# Machine-learning estimates for materials that may not exist (not calculations)

formula & symmetry & system & theory & energy to exchange two nearby atoms [eV] \\
\hline
WMn2B4 & Immm & Mn and W on each other's sites, charge: 0 & ML-r2SCAN & 0.60 \\
Na2ZrSe3 & C2/m & Na and Zr on each other's sites, charge: 0 & ML-r2SCAN & 1.03 \\
La$_{3}$AlGe & Fmmm & lanthanum–aluminum anti-site defect pair, charge: 0 & ML-r2SCAN & 2.08 \\
CaZr$_{2}$S$_{3}$ & P6$_{3}$/mmc & zirconium–sulfur anti-site defect pair, charge: 0 & ML-r2SCAN+rVV10 & 7.49 \\
ZrBe$_{2}$ & Pnma & beryllium–zirconium anti-site defect pair, charge: 0 & ML-r2SCAN & 3.27 \\
LaNiIn & P-62m & In and La on each other's sites, charge: 0 & ML-r2SCAN & 1.48 \\
Ca$_{2}$Y$_{3}$O$_{2}$N$_{2}$H & I4/mmm & yttrium–hydrogen anti-site defect pair, charge: 0 & ML-r2SCAN & 5.37 \\
PbAl$_{2}$S$_{4}$ & I422 & aluminum–lead anti-site defect pair, charge: 0 & ML-r2SCAN+rVV10 & 2.80 \\
MnPd & Pm-3m & manganese–palladium anti-site defect pair, charge: 0 & ML-r2SCAN & 1.34 \\
Pd$_{6}$Cu$_{2}$Ge & C2/m & copper–palladium anti-site defect pair, charge: 0 & ML-r2SCAN & 0.10 \\
ScLuO$_{3}$ & Pnma & lutetium–scandium anti-site defect pair, charge: 0 & ML-r2SCAN & 0.83 \\
Y$_{3}$Sc & Imm2 & yttrium–scandium anti-site defect pair, charge: 0 & ML-r2SCAN & 0.10 \\
ordered K$_{0.5}$Na$_{0.5}$SiAgO$_{3}$ & P-1 & potassium–oxygen anti-site defect pair, charge: 0 & ML-r2SCAN+rVV10 & 5.05 \\
Ge$_{3}$Ag & P-4m2 & germanium–silver anti-site defect pair, charge: 0 & ML-r2SCAN & 0.54 \\
CuNi$_{8}$Ag$_{3}$C$_{4}$ & P-1 & copper–nickel anti-site defect pair, charge: 0 & ML-r2SCAN & 0.10 \\
CaRh$_{2}$As$_{2}$ & I4/mmm & arsenic–rhodium anti-site defect pair, charge: 0 & ML-r2SCAN & 2.16 \\